Rough figures, taken from calculations and perturbed at random

compound, symmetry, case, theory, remark, result
monoclinic zirconium oxide, P21/c, (Y(Zr) + Y(Zr)) complex, approximate HSE06, the host may rearrange around Y_Zr–Y_Zr(+2); the host may rearrange around Y_Zr–Y_Zr(+1), trap level Et − Ev (+/2+) 0.46 eV
4H-silicon carbide, -, (C(Si) + Al(Si)) complex, approximate HSE06, -, "complex binding energy (neutral defects, isolated defects minus complex) 0.38 eV"